Compound  Symmetry  Case  Functional  Remark  Result
Ba2In2CoSn  R-3  -  ML-r2SCAN+rVV10  -  light transmittance τ_v of a 10 nm layer 29 %
Mg13Ga2  P-1  -  ML-r2SCAN  -  hyperbolic bandwidth 0.00 eV
LiPO3  C2/c  -  ML-r2SCAN  -  phonon free energy F_ph(100 K) 96 meV per atom
Rh(111) on Ta-ended TaN(0001) (ε-TaN structure)  -  -  ML-r2SCAN+rVV10  this method failed a lab check  contact angle 0 degrees
YMgAsO  P4/nmm  -  ML-r2SCAN  -  predicted minimum vertical gap between the valence and conduction bands 1.7 eV
LaPt2NiGa2  Cmmm  -  ML-r2SCAN  -  reflectance (λ = 633 nm) 57 %
BiSe3  Pc  for T = 300 K  ML-r2SCAN+rVV10  -  phonon thermal diffusivity 0.5 mm²/s
AsPRhSe6  P4/mmm  -  ML-r2SCAN+rVV10  -  largest phonon DOS gap 56 cm-1
BaCoZr2O6  C2/c  -  ML-r2SCAN+U  -  predicted derivative of the band gap with respect to ln V 2.5 eV
Ni2InSc  P4/mmm  -  ML-r2SCAN  -  real relative permittivity (n² − k²) at 633 nm 0
ZnCu2BiPd  Pmm2  -  ML-r2SCAN  -  C_abs/V of a small sphere in water (700–1350 nm) 3.8 μm²/μm³
Zr4ZnBiP2  P-6m2  -  ML-r2SCAN  -  perceptual lightness L* 74